1. crystalline PtNbC2 on a-HfO2: ML-r2SCAN (remark: a learned potential made the glass) unrelaxed work of separation 1.5 J/m²